Predictions of a model fitted to DFT for possibly hypothetical materials (not calculations).

Calculations on TaB2 on AlGaN2(0001) with ML-DFT (r2SCAN) yield an interface energy of -0.12 J/m².
Calculations on IrSi on O-terminated diamond(111) with ML-DFT (r2SCAN) yield an interface energy of -3.49 J/m².